Learned estimates of DFT results

an ML model of the study of adsorption in HSE06 (starting from r2SCAN's structures) run on MgSb2Sn [No. 63], (112) facet finished: HSE06 adsorption energy of CO = -0.37 eV
ML-r²SCAN run on YVN3 [P1] finished: isotopically pure average lattice thermal conductivity at 300 K (r2SCAN, BTE) = 8.5 W/mK
ML-r2SCAN+rVV10 with HSE06 band edges run on CdSnSbP [No. 9], substitutional carbon impurity at the phosphorus site (remark: further charges may be stable) finished: E(0/-1) - E_VBM = 0.00 eV
ML-r²SCAN run on MgGa2SiP4 [No. 26] (remark: without LO-TO splitting) finished: highest Γ-point phonon frequency = 474 1/cm
ML-HSE run on ReSe2O5F [No. 20] finished: predicted band-gap energy = 2.06 eV
an ML model of the study of adsorption in HSE06 (starting from r2SCAN's structures) run on Y2TiRh4Al [No. 139], (100) facet finished: HSE06 ΔE_ads(S) = -2.97 eV
ML-r2SCAN+rVV10 run on LaMn [No. 63], (310) facet finished: workfunction = 2.93 eV
ML-HSE06+SOC run on ZnTe0.375S0.625/ZnTe0.0625Se0.9375 heterojunction grown on ZnSe(110) (remark: this method failed a lab check) finished: hole barrier from ZnS0.625Te0.375 into ZnSe0.9375Te0.0625 = 0.28 eV
ML-r2SCAN+rVV10 run on Nb4CoIrS8 [No. 143] (remark: without LO-TO splitting) finished: highest Γ-point phonon frequency = 421 1/cm
ML-r²SCAN run on Lu5W2N5 [No. 139] finished: predicted band-gap energy = 0.00 eV
ML-r²SCAN run on Al28In5P15N28 [Pca21] finished: rigidity modulus = 84 GPa
ML-r2SCAN+U and HSE06 run on LaMn2Cu2O7 [No. 121] finished: static ε_r = 21.3